A fitted model's guesses for possibly hypothetical materials (not calculations)

We ran ML-r2SCAN+rVV10 on La2SbAsTe5 (Cmc21) and found that its hole effective mass m_h* is 0.49 m₀.
We ran ML-r2SCAN+rVV10 on C6H4CsNO3 (P21/c) and found that its hole effective mass m_h* is 11.9 m₀.
When TeSe2O6 (P21/c) is calculated with ML-r2SCAN meta-GGA, the hole effective mass m_h* is 1.05 m₀.
We ran ML-r2SCAN+U on Li3CrF6 (Pnnm) and found that its hole effective mass m_h* is 27.8 m₀.
We ran ML-r2SCAN meta-GGA on Cs2TcF6 (I-43m) and found that its hole effective mass m_h* is 48 m₀.
We ran ML-r2SCAN+rVV10 on ZnSn2SiO5 (P1) and found that its hole effective mass m_h* is 1.45 m₀.
When ordered MgTe0.2S0.8 (P-4n2) is calculated with ML-r2SCAN meta-GGA, the hole effective mass m_h* is 1.01 m₀.
We ran ML-r2SCAN+rVV10 on C21H21ClSn (R3) and found that its hole effective mass m_h* is 11.6 m₀.
We ran ML-r2SCAN meta-GGA on SnGeS2 (R3m) and found that its hole effective mass m_h* is 0.47 m₀.
When SnZrTeO6 (P-31c) is calculated with ML-r2SCAN meta-GGA, the hole effective mass m_h* is 0.88 m₀.
We ran ML-r2SCAN+rVV10 on CaHgPBr (R-3m) and found that its hole effective mass m_h* is 1.05 m₀.
When PbF2 (P42/mnm) is calculated with ML-r2SCAN+rVV10, the hole effective mass m_h* is 1.29 m₀.
We ran ML-HSE06 with spin-orbit coupling where it matters, averaged at 300 K on ErBiCl6 (Amm2) and found that its avg. m_h* at the HSE06 level is 1.53 m₀.
We ran ML-r2SCAN+rVV10 on CaSn(H2PO2)6 (R-3) and found that its hole effective mass m_h* is 5.7 m₀.
When Ca3Mn2Ag3O10 (P1) is calculated with ML-r2SCAN+U, the hole effective mass m_h* is 3.5 m₀.
When PdPtS4 (C2/m) is calculated with ML-r2SCAN+rVV10, the hole effective mass m_h* is 0.98 m₀.
When Mg3SnMo6O16 (R-3m) is calculated with ML-r2SCAN meta-GGA, the hole effective mass m_h* is 6.7 m₀.
When Ca4Y2RuSbO12 (C2/m) is calculated with ML-r2SCAN meta-GGA, the hole effective mass m_h* is 5.6 m₀.
We ran ML-r2SCAN+U on CoAl2CrO6 (R3) and found that its hole effective mass m_h* is 6.8 m₀.
We ran ML-r2SCAN+rVV10 on LiCdCeBr6 (P-31c) and found that its hole effective mass m_h* is 35 m₀.
When double perovskite Ca2MnWO6 is calculated with ML-r2SCAN+U, the hole effective mass m_h* is 6.8 m₀.
We ran ML-r2SCAN+rVV10 on Cs6SrI8 (R-3) and found that its hole effective mass m_h* is 7.4 m₀.
When K5La2Ru4S13F (P21/m) is calculated with ML-r2SCAN meta-GGA, the hole effective mass m_h* is 4.2 m₀.
When Hf2MnNi2S3O16 (P2/c) is calculated with ML-r2SCAN+U, the hole effective mass m_h* is 19.8 m₀.